Machine-learning estimates, not calculations

Au(001) on B-ended MoB2(0001) (rhombohedral MoB2 structure); ML-predicted r2SCAN+rVV10 (remark: this method has passed no lab check, and failed one on pairs that react); work of separation: 2.44 J/m²